Machine-learning estimates, not calculations

estimated HSE06 gives the hydrogen-nickel pair (H$_\text{i}$–Ni$_\text{i}$) in wurtzite gallium(III) nitride (remark: shallow levels aren't counted) a (-/+) CTL above the VBM of 2.82 eV.
estimated HSE06 predicts that Ag on Hf's site next to interstitial Cu in monoclinic HfO2 [P21/c] has a binding energy of the complex (positive if bound) for Ag$_\text{Hf}^{0}$ + Cu$_\text{i}^{2+}$ -> (Ag$_\text{Hf}$–Cu$_\text{i}$)$^{2+}$ of 0.99 eV.
estimated HSE06 predicts that the lithium-manganese pair (Li$_\text{i}$–Mn$_\text{i}$) in monoclinic gallium(III) oxide has a binding energy of the complex (positive if bound) for Li$_\text{i}^{+}$ + Mn$_\text{i}^{0}$ -> (Li$_\text{i}$–Mn$_\text{i}$)$^{+}$ of 0.17 eV.
estimated HSE06 gives vanadium (V, which isn't a vacancy) on C's site next to interstitial Cr in C [Fd-3m] a binding energy of the complex (positive if bound) for vanadium$_\text{C}^{-}$ + Cr$_\text{i}^{+}$ -> (vanadium$_\text{C}$–Cr$_\text{i}$)$^{0}$ of 3.2 eV.
ML-predicted HSE06 predicts that Ga on O's site next to interstitial Be in tetragonal SrTiO3 [I4/mcm] (remark: shallow levels aren't counted) has a (2+/3+) CTL above the VBM of 2.3 eV.
estimated r2SCAN gives diffusion of interstitial molybdenum in zincblende aluminum arsenide (q=+1) a migration barrier of 1.37 eV.
ML-predicted HSE06 predicts that the indium-scandium pair (In$_\text{C}$–Sc$_\text{Si}$) in 4H-silicon carbide [P6$_3$mc, #186] (remark: shallow levels aren't counted) has a (2-/-) CTL below the CBM of 0.69 eV.
ML-HSE06 gives the sulfur-antimony pair (S$_\text{O}$–Sb$_\text{Ga}$) in IGZO (InGaZnO$_4$) [P2/m, #10] (long-range-ordered alloy) a binding energy of the complex (positive if bound) for S$_\text{O}^{2+}$ + Sb$_\text{Ga}^{2+}$ -> (S$_\text{O}$–Sb$_\text{Ga}$)$^{4+}$ of -1.33 eV.
ML-HSE06 predicts that the magnesium-yttrium pair (Mg$_\text{Al}$–Y$_\text{La}$) in rhombohedral LAO has a binding energy of the complex (positive if bound) for Mg$_\text{Al}^{0}$ + Y$_\text{La}^{0}$ -> (Mg$_\text{Al}$–Y$_\text{La}$)$^{0}$ of 0.14 eV.
ML-HSE06 predicts that the iron-oxygen pair (Fe$_\text{Al}$–O$_\text{Al}$) in alpha-aluminum oxide (remark: shallow levels aren't counted) has a (+/2+) CTL above the VBM of 1 eV.
estimated HSE06 gives the manganese-nickel pair (Mn$_\text{i}$–Ni$_\text{i}$) in boron nitride (BN) [F$\bar{4}$3m, #216] (remark: shallow levels aren't counted) a (0/+) CTL above the VBM of 4.06 eV.
ML-estimated HSE06 gives the magnesium-vacancy pair (Mg$_\text{Si}$–V$_\text{Hf}$) in hafnium orthosilicate (HfSiO$_4$) [I4$_1$/amd, #141] (remark: shallow levels aren't counted) a (2-/0) CTL below the CBM of 5.28 eV.
estimated HSE06 gives the gold-tin pair (Au$_\text{Ge}$–Sn$_\text{Ge}$) in diamond-cubic germanium [Fd$\bar{3}$m, #227] a binding energy of the complex (positive if bound) for Au$_\text{Ge}^{-}$ + Sn$_\text{Ge}^{0}$ -> (Au$_\text{Ge}$–Sn$_\text{Ge}$)$^{-}$ of 0.18 eV.
ML-estimated HSE06 gives the barium-germanium pair (Ba$_\text{Zr}$–Ge$_\text{Zr}$) in monoclinic zirconium dioxide a binding energy of the complex (positive if bound) for Ba$_\text{Zr}^{0}$ + Ge$_\text{Zr}^{0}$ -> (Ba$_\text{Zr}$–Ge$_\text{Zr}$)$^{0}$ of 1.46 eV.
estimated HSE06 predicts that B on Ca's site next to interstitial vanadium (V, which isn't a vacancy) in CaF2 [Fm-3m] has a binding energy of the complex (positive if bound) for B$_\text{Ca}^{2-}$ + vanadium$_\text{i}^{-}$ -> (B$_\text{Ca}$–vanadium$_\text{i}$)$^{3-}$ of 2.39 eV.
surrogate HSE06 predicts that the sulfur-vacancy pair (S$_\text{O}$–V$_\text{O}$) in cubic scandia [Ia$\bar{3}$, #206] has a binding energy of the complex (positive if bound) for neutral defects of 0.24 eV.